These calculated values have been blurred a little, so none is exact.

The segregation energy at the deepest site obtained with approximate DFT-r2SCAN for vanadium solute in Rh at 800 K is -0.3 eV.
The segregation energy at the deepest site for Au in Mo at 750 K, according to approximate DFT-r2SCAN, is -1.43 eV.
Question: For Hg solute in Ag at 650 K, what is the segregation energy at the deepest site in approximate DFT-r2SCAN? Answer: about 0.02 eV.
[approximate DFT-r2SCAN] The segregation energy at the deepest site for W solute in Ag at 450 K is about 0.00 eV.
With exchange and correlation described by approximate DFT-r2SCAN, the segregation energy at the deepest site for Sn solute in Ti at 600 K is -0.33 eV.
Method: approximate DFT-r2SCAN; property: segregation energy at the deepest site; structure: Ru dissolved in Co (hcp) at 450 K; value: about -0.08 eV.
We report the approximate DFT-r2SCAN segregation energy at the deepest site for Ge solute in Ti at 850 K as about -0.37 eV.
For Pt solute in Ag at 450 K, approximate DFT-r2SCAN gives the segregation energy at the deepest site as -0.09 eV.
At the approximate DFT-r2SCAN level, the segregation energy at the deepest site for Sn solute in Cu at 650 K is -0.6 eV.
Estimated segregation energy at the deepest site for Co solute in Al at 850 K (approximate DFT-r2SCAN): about -1.2 eV.
Approximate DFT-r2SCAN predicts the segregation energy at the deepest site for S solute in Al at 600 K to be about -1.56 eV.
For C solute in Pt at 700 K, we find the approximate DFT-r2SCAN segregation energy at the deepest site to be -0.87 eV.
Q: What is the approximate DFT-r2SCAN segregation energy at the deepest site for Ir solute in Ta at 550 K? A: -0.1 eV.
In the approximate DFT-r2SCAN description of Se solute in Ta at 600 K, the segregation energy at the deepest site is about -3.1 eV.
